Crystal & Space group & System & Theory & Remark & Result \\
\hline
Hg2 Ni3 O8 Te1 & P2/c & - & ML-r2SCAN+U & - & predicted band-gap energy 1.0 eV \\
Ag1 Si1 Ta3 & P21/m & - & ML-r²SCAN & - & bulk modulus 189 GPa \\
LaCuO3(10-14) (R-3c) on a Pd16S7(110) (I-43m) substrate & - & - & ML-r2SCAN+rVV10 & this method failed a lab check & work of separation 2.1 J m-2 \\
P2H10CdI4N2 & P21/c & (100) surface, from the bulk band edges & ML-HSE06 & - & ionization energy 6.4 eV \\
O8 Pd3 Sr2 & C2/m & - & ML-r²SCAN & - & effective mass of holes 4 m0 \\
Be1 Cd4 Se5 & I-4 & S at an interstitial site, at the chemical potential limit most favorable to the defect & ML-r2SCAN+rVV10 with HSE06 band edges & further charges may be stable & formation energy (EF = Eg/2) 1.8 eV \\
Al6 Co1 Mn1 O20 Te3 & Cmm2 & (001) facet & ML-r²SCAN & - & ionization energy 6.4 eV \\
Au1 La1 O2 & Pbam & - & ML-r²SCAN & - & average electron effective mass 0.8 m0 \\
Cd2 In1 Sb1 Se2 Te2 & C2 & Se vacancy, at the chemical potential limit most favorable to the defect & ML-r2SCAN+rVV10 with HSE06 band edges & further charges may be stable & formation energy (EF = Eg/2) 1.4 eV \\
ZnS0.1875Te0.8125/MgS0.25Se0.6875Te0.0625 on MgS0.5Se0.5(001) & - & - & ML-HSE06+SOC & this method failed a lab check & VBM of ZnS0.1875Te0.8125 relative to MgS0.25Se0.6875Te0.0625 1.5 eV \\
Au2 B2 Cr1 Ir5 & P4/mbm & (100) facet & ML-r²SCAN & - & adsorption energy of CO calculated with the r²SCAN functional -2.2 eV \\
Cs1 F6 K1 Pu1 & P-31c & - & ML-r2SCAN+U & - & bulk modulus 25 GPa \\
ScNi contact on AlGaSb2(110) & - & - & ML-r²SCAN & - & interfacial energy -0.1 J m-2 \\
Pnma LaFeO3(100) on Pna21 MgSiN2(010) & - & - & ML-r2SCAN+rVV10 with HSE06 band edges & - & VBM of LaFeO3 relative to MgSiN2 -0.6 eV \\
amorphous Al0.6Hf0.4O1.46N0.16 on InGaSb2 & - & - & ML-r2SCAN with hybrid band edges & a learned potential made the glass; this method failed a lab check & electron barrier height 3.0 eV \\
Be1 Bi2 Ca1 K1 & P3m1 & - & ML-HSE06 & - & predicted band-gap energy 0.0 eV \\
Pm-3m NbIr3(100) on C2/m Al2O3(100) & - & - & ML-r2SCAN+rVV10 with HSE06 band edges & this method failed a lab check & n-type Schottky barrier 2.2 eV \\
amorphous Al42As40Hf18 oxynitride with 7% N & - & - & ML-r²SCAN & a learned potential made the glass & ΔEf -2.6 eV/atom \\
S10 Sn3 Te2 & P-1 & - & ML-r2SCAN+rVV10 & - & bulk modulus 25 GPa \\
amorphous Ge20Si8Se27Te45 & - & - & ML-r2SCAN+D3 & a learned potential made the glass & ΔEf -0.1 eV/atom \\
Au6 F36 K1 Na11 & P3 & - & ML-r²SCAN & - & shear elastic modulus 15 GPa \\
GaAs0.375Sb0.625/AlAs0.5Sb0.5 heterostructure, (001) orientation, at the in-plane lattice constant of GaSb & - & - & ML-HSE06+SOC & this method failed a lab check & CBM of AlAs0.5Sb0.5 relative to GaAs0.375Sb0.625 0.5 eV \\
As2 Sb5 Se5 & R-3m & - & ML-r2SCAN+rVV10 & without LO-TO splitting & maximum zone-center phonon frequency (no LO-TO splitting) 219 cm^-1 \\
Zn(0001) on Mo-ended MoC(0001) (tungsten carbide structure) & - & - & ML-r2SCAN+rVV10 & this method failed a lab check & work of separation 3.1 J m-2 \\
AgTaO3/PbSn0.25Ti0.75O3 heterostructure, (001) orientation, at the in-plane lattice constant of BaSnO3 & - & - & an ML model of a dielectric-dependent hybrid+SOC & this method failed a lab check & VBM of AgTaO3 relative to PbSn0.25Ti0.75O3 -0.3 eV \\
Hg2 Mg1 Se2 Te1 & Cmc21 & (100) facet & ML-r2SCAN+rVV10 & - & ionization energy 5.8 eV \\
P21/m HfSe3(001) on Pmmm KAuO2(001) & - & - & ML-r2SCAN+rVV10 with HSE06 band edges & - & VBM of HfSe3 relative to KAuO2 0.1 eV \\
NiNpSn2O8 & Cmmm & (001) surface, from the bulk band edges & ML-HSE06 & - & ionization energy 7.2 eV \\
Bi2 Nb2 O9 Ra1 & I4/mmm & (112) facet & ML-r²SCAN & - & ionization energy 6.3 eV \\
β-Al1.5In0.5O3/β-Ga2O3 heterostructure, (010) orientation, at the in-plane lattice constant of β-Al0.25In0.25Ga1.5O3 & - & - & an ML model of a dielectric-dependent hybrid+SOC & this method failed a lab check & CBM of β-Ga2O3 relative to β-Al1.5In0.5O3 -0.8 eV \\
amorphous Zn57Si43 oxide & - & - & ML-r²SCAN & a learned potential made the glass & ΔEf -2.4 eV/atom \\
CuZn(110) coating on K-terminated cubic perovskite-structured KMgF3(001) & - & - & ML-r2SCAN+rVV10 with HSE06 band edges & - & n-type Schottky barrier 5.4 eV \\